Properties predicted by machine learning for known or invented materials (not simulated directly):

When melt-quenched amorphous (Sc2O3)0.51(Nb2O5)0.28(Bi2O3)0.21 is calculated with ML-r2SCAN+rVV10 (remark: a learned potential made the glass), the energy of formation ΔEf is -3.02 eV atom⁻¹.
We ran ML-r2SCAN+rVV10 on K5Ca3Al3ReI6Cl18 (C2) and found that its effective mass of electrons is 22.7 m_0.
We ran ML-r2SCAN+U on NiPtCl6 (P-31c) and found that its shear modulus is 10.8 GPa.
We ran ML-HSE06 hybrid DFT on As10H9CdNO8 (P-1) and found that its estimated VBM–CBM gap is 3.70 eV.
We ran ML-r2SCAN meta-GGA on Pd in W at 900 K and found that its free energy of grain boundary segregation is -1.46 eV.
We ran ML-r2SCANh on Bi2ZrO6 (Pbcn) (remark: without LO-TO splitting) and found that its highest Γ-point phonon frequency is 718 1/cm.
We ran ML-r2SCAN meta-GGA on Sr3N2 (tristrontium dinitride) (Cm) and found that its shear modulus is 20.1 GPa.
When TiN(001) deposited on Ca-terminated CaTiO3(010) (orthorhombic perovskite structure) is calculated with ML-r2SCAN+rVV10 with HSE06 band edges, the n-type Schottky barrier height is 0.22 eV.
We ran ML-r2SCAN+rVV10 on the (110) surface of Ag2CdSnSe4 (I-4) and found that its specific surface energy is 0.53 J/m2.
We ran an ML model of the study of adsorption in HSE06 (starting from r2SCAN's structures) on LaPd2Sn(110) (Fm-3m) and found that its HSE06-calculated hydrogen adsorption energy ΔE_H is -0.50 eV.
We ran ML-BEEF-vdW on SrLi2MgTiPd2W2 (P4/nmm) and found that its estimated VBM–CBM gap is 0.00 eV.
When Sr4CaTe5 (I4/mmm) is calculated with ML-HSE06 hybrid DFT, the high-frequency dielectric constant is 5.39.
We ran ML-r2SCAN+rVV10 on Mo4Cl15O8F5 (Immm) and found that its estimated VBM–CBM gap is 1.47 eV.
We ran ML-r2SCAN meta-GGA on V6Mo5Fe(101) (Immm) and found that its specific surface energy is 3.11 J/m2.
When SrSn(YO3)2(11-20) (R-3) is calculated with an ML model of the study of adsorption in HSE06+D4 (starting from r2SCAN's structures), the energy of adsorption of OH from the D4-corrected HSE06 hybrid functional is 0.48 eV.
When Bi2CaS4 (P4/ncc) is calculated with ML-PBEsol+U (remark: without LO-TO splitting), the highest Γ-point phonon frequency is 303 1/cm.